* P63/mmc Zn(0001) on P21/c GeS2(001): ML-r²SCAN+rVV10 with HSE06 band edges (remark: this method failed a lab check) n-type Schottky barrier height 0.76 eV